These calculated values have been blurred a little, so none is exact

According to approximate HSE06, carbon in place of one oxygen atom in corundum (Al2O3) has a transition level below conduction band (+2/0) of 5.15 eV. At the approximate HSE06 level, the nearest-neighbour pair of the Bi-on-Ge substitution and the V_Ge defect in germanium shows a binding energy (attraction positive) for Bi_Ge(+1) + v_Ge(-2) → Bi_Ge–v_Ge(-1) of 1.32 eV. According to approximate HSE06, B on Si's site next to Mg on Si's site in α-quartz SiO2 (remark: B_Si–Mg_Si(-3) may not be converged) has a ε(-2/-3) above the valence band maximum of 5.56 eV. According to approximate HSE06, the +2 state of the Be interstitial in GaAs (space group F-43m) (zinc-blende) has a kinetic barrier to long-range diffusion (in all three dimensions) of 0.89 eV.